Machine-learning estimates, not calculations

{"formula": "diamond cubic Si", "sg": "Fd-3m", "case": "Ag on Si's site next to interstitial Co", "xc": "ML-HSE06", "remark": "shallow levels aren't counted", "0/-1 thermodynamic level (from VBM) [eV]": 0.8}
{"formula": "monoclinic Ga2O3", "case": "Mn occupying one Ga site with Sr on the Ga sublattice as its nearest neighbour", "xc": "ML-estimated HSE06", "remark": "shallow levels aren't counted", "position of the -1/-2 level above the VBM [eV]": 3.39}
{"formula": "tetragonal SrTiO3", "case": "nearest-neighbour pair of the Ge-on-Sr substitution and Te on the O sublattice", "xc": "ML-predicted HSE06", "remark": "shallow levels aren't counted", "transition level above valence band (+4/+2) [eV]": 1.42}
{"formula": "bulk 2H-MoS2", "case": "first-neighbour pair formed by an extra Cr atom between lattice sites and the Mo monovacancy", "xc": "ML-estimated HSE06", "remark": "shallow levels aren't counted", "ε(+1/0) above the valence band maximum [eV]": 0.03}
{"formula": "wurtzite ZnO", "sg": "P63mc", "case": "complex of the Fe-on-Zn substitution and the S_O substitutional defect at nearest-neighbour separation", "xc": "ML-estimated HSE06", "remark": "shallow levels aren't counted", "+2/+1 thermodynamic level (from VBM) [eV]": 0.06}
{"formula": "crystalline InGaZnO4, with Ga and Zn ordered in rows", "case": "Mn replacing a Zn atom beside Be substituting for Ga", "xc": "ML-HSE06", "remark": "shallow levels aren't counted", "thermodynamic charge transition level (+1/0) from the valence band [eV]": 0.82}
{"formula": "wurtzite GaN", "case": "one Na atom in an interstitial position with the Li-on-Ga substitution as its nearest neighbour", "xc": "ML-predicted HSE06", "remark": "shallow levels aren't counted", "energy of the 0/-1 transition above the valence band top [eV]": 0.59}
{"formula": "monoclinic HfO2", "sg": "P21/c", "case": "interstitial manganese beside indium substituting for hafnium", "xc": "ML-HSE06", "remark": "shallow levels aren't counted", "+3/+2 thermodynamic level (from VBM) [eV]": 1.74}